ML estimates for materials that may not exist.

- amorphous Si66Sr34 oxide: ML-r²SCAN (remark: a learned potential made the glass) formation energy per atom -3.07 eV/atom
- melt-quenched amorphous (SiO2)0.788(Y2O3)0.188(Sc2O3)0.024: ML-r²SCAN (remark: a learned potential made the glass) formation energy per atom -3.21 eV/atom
- amorphous Si64Sr36 oxynitride with 37% N: ML-r²SCAN (remark: a learned potential made the glass) formation energy per atom -2.36 eV/atom
- amorphous Si32Sc29Al25Ti14 oxynitride with 25% N: ML-r²SCAN (remark: a learned potential made the glass) formation energy per atom -2.70 eV/atom
- melt-quenched amorphous Ga4Sb8Se88 (at.%): ML-r2SCAN+D3 (remark: a learned potential made the glass) formation energy per atom 0.00 eV/atom
- melt-quenched amorphous (SiO2)0.9(MgO)0.1: ML-r²SCAN (remark: a learned potential made the glass) formation energy per atom -2.91 eV/atom
- melt-quenched amorphous Si0.86Sc0.14O1.476N0.302: ML-r²SCAN (remark: a learned potential made the glass) formation energy per atom -2.63 eV/atom
- melt-quenched amorphous Si0.48Y0.34Al0.18O1.331N0.273: ML-r²SCAN (remark: a learned potential made the glass) formation energy per atom -2.92 eV/atom
- melt-quenched amorphous (Ta2O5)0.52(Al2O3)0.32(Sc2O3)0.08(Y2O3)0.08: ML-r²SCAN (remark: a learned potential made the glass) formation energy per atom -3.10 eV/atom
- melt-quenched amorphous Ge27Si12As5Se26S30 (at.%): ML-r2SCAN+D3 (remark: a learned potential made the glass) formation energy per atom -0.28 eV/atom
- melt-quenched amorphous (MgO)0.659(SiO2)0.259(Ta2O5)0.081: ML-r²SCAN (remark: a learned potential made the glass) formation energy per atom -2.94 eV/atom
- melt-quenched amorphous Ga34Si26Se40 (at.%): ML-r2SCAN+D3 (remark: a learned potential made the glass) formation energy per atom -0.37 eV/atom
- melt-quenched amorphous (SiO2)0.611(Al2O3)0.257(Sc2O3)0.132: ML-r²SCAN (remark: a learned potential made the glass) formation energy per atom -3.12 eV/atom
- melt-quenched amorphous (SiO2)0.582(Sc2O3)0.199(Al2O3)0.156(Y2O3)0.064: ML-r²SCAN (remark: a learned potential made the glass) formation energy per atom -3.25 eV/atom
- amorphous Ga95Mg5 oxynitride with 35% N: ML-r²SCAN (remark: a learned potential made the glass) formation energy per atom -1.69 eV/atom
- melt-quenched amorphous Si0.87Ti0.13O1.085N0.61: ML-r²SCAN (remark: a learned potential made the glass) formation energy per atom -2.17 eV/atom
- amorphous Ge10Sb18S72: ML-r2SCAN+D3 (remark: a learned potential made the glass) formation energy per atom -0.14 eV/atom
- melt-quenched amorphous (SiO2)0.621(Y2O3)0.31(La2O3)0.069: ML-r²SCAN (remark: a learned potential made the glass) formation energy per atom -3.43 eV/atom
- melt-quenched amorphous (SiO2)0.907(Ta2O5)0.093: ML-r²SCAN (remark: a learned potential made the glass) formation energy per atom -2.93 eV/atom
- melt-quenched amorphous Ga24As33Te43 (at.%): ML-r2SCAN+D3 (remark: a learned potential made the glass) formation energy per atom -0.10 eV/atom
- amorphous Sb32Ge15Se53: ML-r2SCAN+D3 (remark: a learned potential made the glass) formation energy per atom -0.13 eV/atom
- melt-quenched amorphous Al17Ge33S50 (at.%): ML-r2SCAN+D3 (remark: a learned potential made the glass) formation energy per atom -0.55 eV/atom
- melt-quenched amorphous (SiO2)0.817(Ta2O5)0.16(Sc2O3)0.024: ML-r²SCAN (remark: a learned potential made the glass) formation energy per atom -2.95 eV/atom
- melt-quenched amorphous As17Te16S67 (at.%): ML-r2SCAN+D3 (remark: a learned potential made the glass) formation energy per atom 0.05 eV/atom